Surrogate-model predictions

[surrogate DFT-HSE06] 4H-carborundum, missing carbon atom next to the fluorine interstitial (remark: shallow levels aren't counted): (3+/2+) triple donor level below the conduction band = 2.71 eV